Learned estimates of DFT results for materials that may not exist (not simulated directly).

At the ML-r2SCAN+rVV10 level, K₂Mg₂PaTe₄ (C2/m, No. 12) shows a predicted band gap of 0.50 eV.